{"formula": "Se₁₁O", "sg": "C2", "xc": "ML-r2SCAN+rVV10", "shear modulus G [GPa]": 10}
{"formula": "Be₂₁ZnHg₂Te₆S₁₈", "sg": "P-1", "xc": "ML-r²SCAN", "shear modulus G [GPa]": 43}